# Machine-learning estimates for possibly hypothetical materials (not simulated directly)

ML-r²SCAN run on SiO2 with a Nb3Au overlayer (remark: a learned potential made the glass; this method failed a lab check) finished: effective metal work function = 4.2 eV
ML-r²SCAN+rVV10 run on Cu(111) on Al-ended Ta2AlC(0001) (211 MAX structure) (remark: this method failed a lab check) finished: ideal work of separation = 3.6 J/m²
ML-r²SCAN+rVV10 run on Ho3ErMg2Se6S2 (1 1 0) [I-42m, no. 121] (remark: 4f levels left out) finished: ionization potential = 5.9 eV
ML-r²SCAN+rVV10 run on Fm-3m PtIn2 (111)/R-3m YOF (0001) stack (remark: this method failed a lab check) finished: ideal work of separation = 0.4 J/m²
ML-r²SCAN+rVV10 on a learned potential's paths run on TlAsS2 [Cc], S migration by the interstitial mechanism, path: the easiest finished: E_m = 0.5 eV
ML-r²SCAN run on Al2V12FeRh3 [Cmmm] finished: estimated energy band gap = 0.0 eV
ML-r²SCAN run on YSi2Ni2 (1 1 1) [P4/mmm, no. 123] finished: Cl adsorption energy (r2SCAN) = -1.9 eV
ML-r²SCAN+rVV10 run on HfZrTi8Se10S10 [P3m1] finished: estimated energy band gap = 0.0 eV
ML-r²SCAN run on Ti6CuBi [Pm-3, no. 200] finished: modulus of rigidity (G) = 61 GPa
ML-r²SCAN run on Sr2YZn6CuPd3Pb [P1, no. 1] finished: bulk resistivity at room temperature = 36 μΩ cm
ML-r²SCAN+rVV10 run on KLi8ZnPoAs3 [Immm] finished: hole effective mass = 0.6 m_0
ML-r²SCAN run on Si5Se4 [I4/m], Se and Si on each other's sites, charge: 0 finished: close anti-site pair energy = 2.8 eV